Estimated by a model fitted to DFT

Within ML-predicted r²SCAN+rVV10, the CrB-type TaB (111)/orthorhombic Pb2OClF (001) interface (remark: this method failed a lab check: work of separation) is found to have a W_sep of 1.3 J/m².